Approximate values from a learned model for real and hypothetical materials:

tin vanadium sulfide (SnV6S11) (space group P2_1) by ML-r2SCAN+U => effective mass (holes) 4.0 m_0
Cu2H3KO10Se2 (space group C2/m) by ML-r²SCAN => effective mass (holes) 7.0 m_0
Sr3HfO5 (space group I4/mcm) by ML-r²SCAN => effective mass (holes) 1.74 m_0
O14Pu3Rb2W2 (space group P-1) by ML-r²SCAN => effective mass (holes) 8.9 m_0
barium bismuth sulfide (BaBi2S4) (space group Cmcm) by ML-r2SCAN+rVV10 => effective mass (holes) 0.80 m_0
H8I10In8NP (space group P1) by ML-r2SCAN+rVV10 => effective mass (holes) 1.30 m_0
KAcBiH (space group P3m1) by ML-r²SCAN => effective mass (holes) 0.93 m_0
titanium tin oxide (Ti3SnO8) (space group Immm) by ML-r²SCAN => effective mass (holes) 1.69 m_0